Machine-learning estimates, not calculations

crystal  theory  work of separation W_sep [J/m2]
Pm-3m NbO(100) on P63/mmc Hf3Al3C5(0001)  ML-estimated r²SCAN+rVV10  2.8